These calculated values have been blurred a little, so none is exact.

Applied to a germanium–oxygen divacancy (V_Ge–V_O) in argutite (germanium(IV) oxide) (remark: the host may rearrange around v_Ge–v_O(+1); v_Ge–v_O can rearrange into a lower defect), approximate HSE06 gives the metastable (+/0) defect level above the top of the valence band as about 1.55 eV.
System: Cmce Bi2TeO6(110) on P-3m1 Nd2O2S(0001) (remark: 4f levels left out); functional: approximate r2SCAN+rVV10 with HSE06 band edges; CBM of Bi2TeO6 relative to Nd2O2S: about -2.48 eV.
In the approximate PBE0 description of the Cl–La complex (Cl_O–La_Zr) in baddeleyite (zirconium(IV) oxide), the binding energy Eb for Cl_O[0] + La_Zr[-] ⇌ (Cl_O–La_Zr)[-] (positive if bound) is about 0.5 eV.
Going by approximate HSE06 + spin-orbit coupling, the VBM of InP0.5Sb0.5 relative to AlSb for the InP1−xSbx (x = 0.5)–AlSb heterointerface, strained to InP0.5Sb0.5 (001) should be about 0.23 eV.
If you need the single-vacancy formation energy for Rh-vacancy-assisted migration of Rh-site Co in elemental rhodium (Rh), approximate r2SCAN gives about 2.2 eV.
